Estimated by a model fitted to DFT

- rutile GeO2, interstitial Be atom carrying total charge +2: ML-HSE06 migration barrier 0.67 eV
- bulk 2H-WSe2, single Ag atom replacing W directly beside interstitial F: ML-predicted HSE06 complex binding energy for total charge 0 0.65 eV
- zinc-blende InP, empty In lattice site immediately neighbouring one La atom in place of a host In atom: estimated HSE06 (remark: shallow levels aren't counted) ε(0/-1) referenced to the valence band edge 0.7 eV
- 4H-SiC in P63mc, one Sc atom in place of a host Si atom with Ge on the C sublattice as its nearest neighbour: surrogate HSE06 (remark: shallow levels aren't counted) transition level above valence band (+1/0) 0.66 eV
- tetragonal SrTiO3 in I4/mcm, phosphorus atom occupying a titanium site beside lanthanum at a strontium site: surrogate HSE06 (remark: shallow levels aren't counted) +2/0 level relative to the VBM 3.28 eV
- diamond-cubic Ge, As on Ge's site next to Te on Ge's site: ML-HSE06 (remark: shallow levels aren't counted) transition level above valence band (+2/+1) 0.21 eV
- alpha-quartz SiO2 in P3221, one As atom in place of a host Si atom as a nearest neighbour of substitutional Se on the O site: ML-estimated HSE06 binding energy (positive if they attract) (As_Si(-1) + Se_O(0) → As_Si–Se_O(-1)) 1.16 eV
- zinc-blende CdTe in F-43m, complex of a Fe_Cd substitution and a K atom occupying a Cd site: estimated HSE06 binding energy for Fe_Cd(+1) + K_Cd(-1) + h⁺ → Fe_Cd–K_Cd(+1) 0.4 eV
- wurtzite GaN, Al on Ga's site next to interstitial O: ML-estimated HSE06 energy gain upon Al_Ga(0) + O_i(-2) → Al_Ga–O_i(-2) 0.28 eV
- monoclinic HfO2, C substituting for Hf paired with Ta in place of one Hf atom: surrogate HSE06 (remark: shallow levels aren't counted) thermodynamic +4/+3 level above the valence band 0.07 eV
- wurtzite AlN, C replacing an Al atom beside As replacing a N atom: ML-predicted HSE06 (remark: shallow levels aren't counted) distance of the -1/-2 level below the conduction band 0.68 eV
- zinc-blende GaAs, Re occupying one Ga site adjacent to substitutional Br on the As site: estimated HSE06 complex binding energy, Br_As(+2) + Re_Ga(-1) → Br_As–Re_Ga(+1) 1.09 eV
- beta-Ga2O3, Te at an O site next to an extra, interstitial F atom: surrogate HSE06 (remark: shallow levels aren't counted) energy of the +3/+1 transition above the valence band top 1.2 eV
- θ-Al2O3, B_Al-Hf_Al pair: ML-HSE06 (remark: shallow levels aren't counted) position of the 0/-1 level above the VBM 5.53 eV
- In2O3 in Ia-3, +3 state of mobile interstitial Mo, bixbyite: ML-predicted r2SCAN migration energy 1.74 eV
- m-ZrO2, nearest-neighbour pair of Ba at a site normally held by Zr and the Mo_Zr substitutional defect: ML-HSE06 binding energy for Ba_Zr(-2) + Mo_Zr(0) → Ba_Zr–Mo_Zr(-2) 0.19 eV
- MgO in Fm-3m, Ca on Mg's site next to Ca on Mg's site: ML-estimated HSE06 complex binding energy for total charge 0 -0.05 eV
- SiGe in F-43m, S atom at an interstitial site in the +2 charge state, ordered zinc-blende: ML-predicted HSE06 activation energy for migration 1.57 eV
- BN in F-43m, Ca migration by the vacancy mechanism, zinc-blende, on B's site, paired with a vacancy of B, charge -4: surrogate r2SCAN hopping barrier for long-range diffusion 3.44 eV
- bulk 2H-MoS2, magnesium at a molybdenum site paired with substitutional titanium on the molybdenum sublattice: ML-HSE06 (remark: shallow levels aren't counted) transition level for -2/-3 relative to the VBM 1.19 eV
- 2H-WS2 in P63/mmc, Hf at a site normally held by W adjacent to substitutional F on the S site: surrogate HSE06 (remark: shallow levels aren't counted) charge transition level (0/-1) below the conduction band minimum 1.36 eV
- Hf0.5Zr0.5O2 in hafnia's polar orthorhombic form, with Hf and Zr in alternate (001) planes, nearest-neighbour configuration of W occupying one Hf site and Li occupying one Zr site: ML-HSE06 fixed-charge binding energy for Li_Zr(-1) + W_Hf(+2) → Li_Zr–W_Hf(+1) 0.78 eV
- anatase (TiO2), substitutional Sn on the Ti site paired with Ga at a site normally held by Ti at nearest-neighbour distance: ML-estimated HSE06 E_B (neutral) 0.06 eV
- cubic Sc2O3, first-neighbour pair formed by the Ba-on-Sc substitution and substitutional C on the Sc site: ML-estimated HSE06 binding energy (positive if they attract) (Ba_Sc(0) + C_Sc(+1) → Ba_Sc–C_Sc(+1)) 1.48 eV
- hafnon, HfSiO4, complex of an Al_Hf substitution and an O_i interstitial: ML-predicted HSE06 binding energy (positive if they attract) (Al_Hf(-1) + O_i(0) → Al_Hf–O_i(-1)) 0.61 eV
- Cu2O, I(i) [-1], cuprite: ML-r2SCAN rate-limiting migration barrier 0.33 eV
- fluorite CeO2, Fe_Ce-P_Ce complex: ML-predicted HSE06 binding energy (positive if they attract) (Fe_Ce(-2) + P_Ce(0) → Fe_Ce–P_Ce(-2)) 0.78 eV
- ZrSiO4 in I41/amd, Be on Zr's site next to a vacancy of O: surrogate HSE06 (remark: shallow levels aren't counted) 0/-2 level, VBM-referenced 4.52 eV
- InGaZnO4 in P2/m, S-on-O substitution directly beside Al substituting for Ga, an ordered alloy: ML-predicted HSE06 E_B (neutral) -0.09 eV
- TiSi2 in Fddd, Zn_Si with a neighbouring V_Si, C54: ML-predicted r2SCAN migration energy 1.27 eV
- zinc-blende AlAs, nearest-neighbour pair of a single Be atom replacing Al and P at a site normally held by Al: ML-HSE06 charge-neutral pair binding energy 1.69 eV
- sinoite (Si2N2O), Mg_Si-Mo_Si pair: surrogate HSE06 pair binding energy (Mg_Si(0) + Mo_Si(+2) → Mg_Si–Mo_Si(+2)) 0.97 eV